crystal	functional	E_v(Li2Se) - E_v(Ba2CaWO6) [eV]
film of Fm-3m Li2Se(110) on I4/m Ba2CaWO6(112), fit 3	ML-r2SCAN+rVV10 with HSE06 band edges	1.9